compound	space group	case	theory	remark	result
50.4In<sub>2</sub>O<sub>3</sub>·49.6HfO<sub>2</sub> glass	-	-	ML-DFT (r2SCAN)	a learned potential made the glass	low-frequency dielectric constant 17.5
Eu2MgH6	I213	-	ML-DFT (r2SCAN)	-	estimated bandgap energy 0.47 eV
Li2Mo4O8At3Br7	P-1	(100) surface	ML-r2SCAN+rVV10	-	VBM depth below vacuum 6.31 eV
Zr-Ti-Zn-Co compound ZrTi<sub>6</sub>Zn<sub>18</sub>Co<sub>3</sub>	Cmmm	-	ML-DFT (r2SCAN)	-	E<sub>f</sub> -0.21 eV per atom
amorphous Ge57Hf43 oxide	-	-	ML-DFT (r2SCAN)	a learned potential made the glass	low-frequency dielectric constant 11.1
strontium titanium oxide (SrTiO<sub>3</sub>)	P6<sub>3</sub>/mmc	(10-10) facet, from the bulk band edges	ML-DFT (r2SCAN)	-	VBM depth below vacuum 4.99 eV
Si<sub>0.57</sub>Ti<sub>0.43</sub>O<sub>1.15</sub>N<sub>0.567</sub> glass	-	-	ML-DFT (r2SCAN)	a learned potential made the glass	formation energy per atom (ΔE<sub>f</sub>) -2.26 eV per atom
P-1 Nb2Se9(010) on P42/nmc HfO2(001)	-	-	ML-r2SCAN+rVV10 with HSE06 band edges	-	VBO (Nb<sub>2</sub>Se<sub>9</sub> relative to HfO<sub>2</sub>) 3.05 eV
FeSiAs3	P-31m	(0001) surface	ML-RPBE	-	energy of oxygen adsorption with the revised Perdew–Burke–Ernzerhof (RPBE) functional 1.09 eV
calcium zinc oxide (Ca<sub>3</sub>ZnO<sub>4</sub>)	P4/mmm	-	ML-DFT (r2SCAN)	-	E<sub>f</sub> -2.74 eV per atom
niobium copper nickel telluride (Nb<sub>5</sub>Cu<sub>7</sub>Ni<sub>7</sub>Te<sub>22</sub>)	P3	-	ML-r2SCAN+rVV10	-	bulk modulus B 37.7 GPa
single-layer SnO in contact with PtTe<sub>2</sub>	-	-	ML-r2SCAN+rVV10	-	rigid work of separation 0.22 J/m^2